These calculated values have been blurred a little, so none is exact.

For Al_Ge at the a-Ti0.50(Si,Ge)0.50/Si0.5Ge0.5 contact (plane 3, site 3, 2 Ge + 2 Si neighbours, sample 10), the approximate HSE06+SOC bulk-to-site segregation energy is -0.76 eV.
The approximate HSE06 data give the transfer energy from bulk Si to bulk Si0.5Ge0.5 for interstitial Na at the Si0.5Ge0.5/Si(111) interface (1.95×10¹⁴ atoms/cm²) (remark: the alloy is an ordered stand-in) as -0.38 eV.
Applied to a Si–vacancy defect pair (Si_{In}–V_{In}) in c-In2O3, approximate HSE06 gives the pair binding energy for neutral defects (positive = bound) as 2.19 eV.
Property: interfacial work of separation; system: the WSi2(110)/Bi2Te3(0001) interface (remark: this method failed a lab check: work of separation); approximate r2SCAN+rVV10 value: about 1.4 J/m^2.
[approximate r2SCAN with HSE06 band edges] The hole barrier height for Ru2Si on Si(111), with segregated In (remark: this method failed its lab check) is about 0.6 eV.
